Estimates from a network trained on simulations for real and hypothetical materials.

Calculations on Pd2Sr5 (C2/c) with ML-r²SCAN yield a bulk resistivity at room temperature of 47 μΩ·cm. Calculations on Pd3Te4 (R-3m) with ML-r²SCAN yield a bulk resistivity at room temperature of 23.2 μΩ·cm. With ML-r²SCAN, we obtain for KBe3Zn13Ni2As (P-42m) a bulk resistivity at room temperature of 22.0 μΩ·cm. Calculations on HoHf3B4Si2 (R-3m) with ML-GGA-PBEsol yield a bulk resistivity at room temperature of 15.7 μΩ·cm. With ML-r²SCAN, we obtain for In2MgTi3 (P-3m1) a bulk resistivity at room temperature of 60 μΩ·cm. Calculations on AgBi2CuMg2 (Pm) with ML-PBEsol + SOC yield a bulk resistivity at room temperature of 33.1 μΩ·cm. Calculations on Na3Cr2US6 (C2/m) with ML-r²SCAN yield a bulk resistivity at room temperature of 123 μΩ·cm. With ML-GGA-PBEsol, we obtain for GdGe2Ni2 (I4/mmm) a bulk resistivity at room temperature of 24.8 μΩ·cm.